Estimates for ideal, clean interfaces

Within ML-predicted r2SCAN+rVV10, P4/mmm NbRu(110) on P42/mnm ZnF2(100) (remark: this method failed a lab check: work of separation) is found to have a work of separation of 1.9 J/m^2. orthorhombic IrGe(011) covered by cubic LaRu<sub>2</sub>(100) was studied in ML-predicted r2SCAN+rVV10, where its work of separation equals 3.4 J/m^2. Within ML-predicted r2SCAN+rVV10, the zinc(0001)/fluorite-type barium fluoride (110) interface (remark: this method failed a lab check: a work of adhesion's change between two substrates) is found to have a work of separation of 0.4 J/m^2. Within ML-predicted r2SCAN+rVV10, tetragonal dihafnium silicide (001) covered by orthorhombic ruthenium diboride (001) is found to have a work of separation of 4.7 J/m^2.